Q: What does ML-r²SCAN give for intermetallic Y₂Ir₂In (space group P4/mbm, #127)?
A: The resistivity ρ at 300 K is 59 μΩ cm.

Q: What does ML-r²SCAN give for thorium rhodium silicide (ThRh₂Si₂) (space group I4/mmm, #139)?
A: The resistivity ρ at 300 K is 23.2 μΩ cm.

Task: estimate the ML-GGA-PBEsol result for hafnium nitride (HfN) (space group Fm3̄m, #225).
Answer: resistivity ρ at 300 K 11.1 μΩ cm

Q: What does ML-r²SCAN give for barium tantalum sulfide (Ba₂Ta₅S₉) (space group P4/mmm, #123)?
A: The resistivity ρ at 300 K is 62 μΩ cm.

Task: estimate the ML-r²SCAN result for scandium iridium selenide (Sc₆IrSe₅) (space group C2/m, #12).
Answer: resistivity ρ at 300 K 141 μΩ cm

Q: What does ML-r²SCAN give for intermetallic Sc₁₄HfTi (space group Amm2, #38)?
A: The resistivity ρ at 300 K is 129 μΩ cm.

Task: estimate the ML-r²SCAN result for intermetallic Mn₃Li (space group Pnma, #62).
Answer: resistivity ρ at 300 K 87 μΩ cm

Q: What does ML-r²SCAN give for hafnium niobium carbide (HfNb₂C₂) (space group P6₃/mmc, #194)?
A: The resistivity ρ at 300 K is 22.5 μΩ cm.

Task: estimate the ML-r²SCAN result for Zn2Sn6Ir4Rh2Au (space group P4mm).
Answer: resistivity ρ at 300 K 22.7 μΩ cm

Q: What does ML-r²SCAN give for intermetallic BaRh₂In₉ (space group P6/mmm, #191)?
A: The resistivity ρ at 300 K is 31.0 μΩ cm.

Task: estimate the ML-r²SCAN result for palladium selenide (PdSe₂) (space group Pbcm, #57).
Answer: resistivity ρ at 300 K 55 μΩ cm

Task: estimate the ML-r²SCAN result for Ti6O (space group P-31c).
Answer: resistivity ρ at 300 K 94 μΩ cm

Q: What does ML-r²SCAN give for intermetallic BaAu₁₁Sn (space group C2/m, #12)?
A: The resistivity ρ at 300 K is 25.5 μΩ cm.

Task: estimate the ML-r²SCAN result for MgPt7Si2 (space group I4/mmm).
Answer: resistivity ρ at 300 K 15.3 μΩ cm

Task: estimate the ML-r²SCAN result for intermetallic Y₆TaIr₅W₂ (space group C2/m, #12).
Answer: resistivity ρ at 300 K 67 μΩ cm

Task: estimate the ML-r²SCAN result for intermetallic Ti₃MoW₃Au (space group R3m, #160).
Answer: resistivity ρ at 300 K 20.1 μΩ cm

Task: estimate the ML-GGA-PBEsol result for Sc2Ti2C3 (space group C2/m).
Answer: resistivity ρ at 300 K 29.3 μΩ cm

Task: estimate the ML-r²SCAN result for Hf₃CN₂ (space group P3̄m1, #164).
Answer: resistivity ρ at 300 K 12.5 μΩ cm

Q: What does ML-r²SCAN give for Sr6MgAg2 (space group Immm)?
A: The resistivity ρ at 300 K is 62 μΩ cm.

Task: estimate the ML-r²SCAN result for intermetallic Au₁₃Zn₃ (space group P4mm, #99).
Answer: resistivity ρ at 300 K 8.9 μΩ cm

Task: estimate the ML-GGA-PBEsol result for niobium germanide (Nb₈Ge) (space group Fmmm, #69).
Answer: resistivity ρ at 300 K 71 μΩ cm

Q: What does ML-r²SCAN give for calcium aluminum bismuth phosphide (Ca₅Al₂Bi₆P₂) (space group P4/m, #83)?
A: The resistivity ρ at 300 K is 54 μΩ cm.

Q: What does ML-r²SCAN give for intermetallic MgGa₇Fe₁₄Au₂ (space group P6̄2c, #190)?
A: The resistivity ρ at 300 K is 36.1 μΩ cm.

Q: What does ML-r²SCAN give for intermetallic Ta₂Mg (space group I4/mmm, #139)?
A: The resistivity ρ at 300 K is 21.7 μΩ cm.

Q: What does ML-r²SCAN give for niobium cobalt silicide (Nb₈CoSi₃) (space group P4/mcc, #124)?
A: The resistivity ρ at 300 K is 93 μΩ cm.

Q: What does ML-PBEsol+SOC give for intermetallic CeRh₃ (space group Pm3̄m, #221)?
A: The resistivity ρ at 300 K is 13.2 μΩ cm.

Q: What does ML-r²SCAN give for gadolinium bismuth nitride (Gd₂BiN) (space group P6₃/mmc, #194)?
A: The resistivity ρ at 300 K is 45.9 μΩ cm.

Task: estimate the ML-r²SCAN result for intermetallic ZnIn (space group Cmcm, #63).
Answer: resistivity ρ at 300 K 8.8 μΩ cm

Task: estimate the ML-r²SCAN result for intermetallic TaFe₃ (space group Immm, #71).
Answer: resistivity ρ at 300 K 22.4 μΩ cm

Task: estimate the ML-r²SCAN result for strontium yttrium sulfide (SrY₂S₃) (space group Immm, #71).
Answer: resistivity ρ at 300 K 25.3 μΩ cm

Q: What does ML-r²SCAN give for CuTi4Te8 (space group P3m1)?
A: The resistivity ρ at 300 K is 130 μΩ cm.

Task: estimate the ML-GGA-PBEsol result for Mn2CrFe3Ni18 (space group P31m).
Answer: resistivity ρ at 300 K 11.3 μΩ cm